# Surrogate-model predictions for possibly hypothetical materials (not calculations)

Calculations on TiRbNOF6 (P3m1, no. 156) with ML-r2SCAN+rVV10 yield a rigidity modulus of 11 GPa.
Calculations on Al4Y3Ge2 (P-62m, no. 189) with ML-HSE yield a predicted band gap of 0.0 eV.
Calculations on tetragonal CaMoO4(001) grown on monoclinic Al2O3(100) with ML-r2SCAN+rVV10 with HSE06 band edges yield a valence-band edge of CaMoO4 above that of Al2O3 of -1.1 eV.
Calculations on Al24Sb21AsP2 (F-43m, no. 216) with ML-HSE yield a predicted band gap of 1.3 eV.
Calculations on amorphous Zr-Al-Zn-O (cation ratio Zr:Al:Zn = 42:35:23) with ML-r²SCAN (remark: a learned potential made the glass) yield a static relative permittivity εr of 16.
With ML-r2SCAN+rVV10, we obtain for ZnBi2F12 (P-1, no. 2) (remark: without LO-TO splitting) a maximum zone-center phonon frequency (no LO-TO splitting) of 618 cm⁻¹.
With ML-r²SCAN, we obtain for In3RuY2 (P63/mmc, no. 194) a plasma frequency of 2.6 eV.
Calculations on the Co(B) alloy at 550 K with ML-r²SCAN yield a grain boundary segregation free energy of -1.5 eV.
Calculations on Au12Zn5Ca15O8 (Pbam, no. 55) with ML-r2SCAN+rVV10 (remark: without LO-TO splitting) yield a maximum zone-center phonon frequency (no LO-TO splitting) of 468 cm⁻¹.
With ML-HSE06 + SOC, we obtain for the Ge0.59375Si0.40625/Ge heterojunction grown on Si(001) (remark: this method failed a lab check) a valence-band edge of Si0.40625Ge0.59375 above that of Ge of -0.4 eV.
With ML-r²SCAN, we obtain for Al20BiGd11O48 (F222, no. 22) a me* of 8 m₀.
Calculations on the (1 0 -1) surface of BiSr2RbO5 (P21/c, no. 14) (from the bulk band edges) with ML-HSE yield an IP of 5.3 eV.
Calculations on the point defect H_i in post-aragonite barium carbonate (optimal growth conditions for forming the defect) with ML-r2SCAN with HSE06 band edges (remark: further charges may be stable) yield a ΔHf (EF = E_VBM + Eg/2) of 1.9 eV.
Calculations on In3(PO4)2 (I-43d) with ML-r²SCAN yield a bulk modulus of 68 GPa.
Calculations on Si at infinite dilution in calcium (Ca) (Im-3m, no. 229) with ML-r²SCAN yield a ΔH_sol (elemental solute reference) of -0.4 eV.
Calculations on diffusion of interstitial O in AlMg2BO4F2 (Pnma, no. 62) (ion charge: 2, path: the easiest) with ML-r2SCAN on a learned potential's paths yield a migration barrier of 0.5 eV.
Calculations on amorphous cobalt-iron-gallium-boron (69 at.% Co, 12 at.% Fe, 2 at.% Ga and 17 at.% B) with ML-r²SCAN (remark: a learned potential made the glass; the modulus is about 15% above a fully relaxed glass's) yield an elastic modulus of 171 GPa.
With ML-r²SCAN, we obtain for the (2 0 1) surface of AuCa2 (Pnma, no. 62) a work function Φ of 2.8 eV.
With ML-r2SCAN+rVV10, we obtain for amorphous Ge17As7Se54Te22 (remark: a learned potential made the glass) an elastic modulus of 15 GPa.
Calculations on NiTe2/1L MoSe2 with ML-r2SCAN+rVV10 with HSE06 band edges (remark: this method failed a lab check) yield an n-type Schottky barrier of 0.8 eV.
Calculations on MnCl2 in bilayer form with ML-r2SCAN+rVV10 (remark: this method failed a lab check) yield a work of separation W_sep of 0.19 J m⁻².
Calculations on RuSnBaO6 (P312, no. 149) with ML-HSE yield a predicted band gap of 1.3 eV.
Calculations on SnNi3Cu3Fe3S12Kr3 (P-3m1, no. 164) with ML-r²SCAN yield a rigidity modulus of 29 GPa.
With ML-r2SCAN+rVV10, we obtain for the (2 0 1) surface of Sc3SnSe6 (Cmc21, no. 36) a specific surface energy of 0.4 J m⁻².